ML estimates for possibly hypothetical materials.

[ML-r2SCAN] Mg4Fe6O12Te (I-43m), neutral Fe vacancy, Fe-rich: change in total magnetization = 2.8 μB
[ML-r2SCAN] cubic Al₆Ga₁₆P₇ (Fm3̄m, no. 225), neutral P vacancy (V_{P}), P-rich: change in total magnetization = 0.0 μB
[ML-r2SCAN] hexagonal BaRu₃Ge₂ (barium ruthenium germanide) (P6/mmm, no. 191), neutral Ru vacancy (V_{Ru}), Ru-rich: change in total magnetization = 0.0 μB
[ML-r2SCAN+rVV10] trigonal InSnTaS₆ (indium tin tantalum sulfide) (P3m1, no. 156), neutral Sn vacancy (V_{Sn}), Sn-rich: change in total magnetization = 0.0 μB
[ML-r2SCAN] rhombohedral Sr-Ir-Zn compound Sr₃Ir₇Zn₂ (R3̄m, no. 166), neutral Sr vacancy (V_{Sr}), Sr-rich: change in total magnetization = 0.0 μB
[ML-r2SCAN] cubic Lu₂O₇Te₂ (Fd3̄m, no. 227), neutral Lu vacancy (V_{Lu}), Lu-rich: change in total magnetization = 1.4 μB
[ML-r2SCAN] monoclinic As₃Ba₄H₄O₂₁V₃ (C2, no. 5), neutral O vacancy (Vac_{O}), O-rich: change in total magnetization = 0.0 μB
[ML-r2SCAN] orthorhombic CrP₂ (chromium phosphide) (Cmc2₁, no. 36), neutral P vacancy (V_{P}), P-rich: change in total magnetization = 0.8 μB
[ML-r2SCAN] Mg3LaRhO6 (R-3c), neutral Mg vacancy, Mg-rich: change in total magnetization = 2.1 μB
[ML-r2SCAN] CaAl2Si2 (I4/mmm), neutral Ca vacancy, Ca-rich: change in total magnetization = 0.0 μB
[ML-r2SCAN+rVV10] monoclinic K₂S₅SbV (P2₁/m, no. 11), neutral vanadium vacancy (Vac_{V}), V-rich: change in total magnetization = 1.1 μB
[ML-r2SCAN] Cu3Zn2 (P63/mmc), neutral Zn vacancy, Zn-rich: change in total magnetization = 0.0 μB